Q: What does ML-r²SCAN with hybrid band edges give for amorphous Si<sub>2</sub>Nb<sub>2</sub>O<sub>9</sub> on top of GaN (remark: a learned potential made the glass; this method failed a lab check)?
A: The conduction band offset ΔE<sub>c</sub> (positive if lower in the semiconductor) is 1.34 eV.

Q: What does ML-r²SCAN with hybrid band edges give for amorphous Y<sub>2</sub>O<sub>3</sub> on top of Ge (remark: a learned potential made the glass; this method failed a lab check)?
A: The conduction band offset ΔE<sub>c</sub> (positive if lower in the semiconductor) is 2.40 eV.

Q: What does ML-r²SCAN with hybrid band edges give for amorphous BYO3 on monolayer MoS2 (remark: a learned potential made the glass; this method failed a lab check)?
A: The conduction band offset ΔE<sub>c</sub> (positive if lower in the semiconductor) is 3.34 eV.

Q: What does ML-r²SCAN with hybrid band edges give for amorphous Ge0.6Ba0.4O1.37N0.15 on GaN (remark: a learned potential made the glass; this method failed a lab check)?
A: The conduction band offset ΔE<sub>c</sub> (positive if lower in the semiconductor) is 1.16 eV.